Estimated by a model fitted to DFT

Compound & Theory & Remark & Work per unit area to separate the interface into two free surfaces [J m-2] \\
\hline
Pnma NiGe(001) on Pm-3m HfIr3(100) & surrogate r²SCAN+rVV10 & - & 4.1 \\
Pm-3m NdCd(110) on R-3m NaLuS2(10-14) & surrogate r²SCAN+rVV10 & this method failed a lab check: work of separation & 1.1 \\
Na (110) [Im-3m]/SiO$_{2}$ (01-11) [P3$_{2}$21] & surrogate r²SCAN+rVV10 & this method failed a lab check: work of separation & 2.1 \\
ZrTe$_{5}$ (010) [Cmcm]/Hf$_{5}$Ge$_{3}$ (0001) [P6$_{3}$/mcm] & surrogate r²SCAN+rVV10 & - & 1.8 \\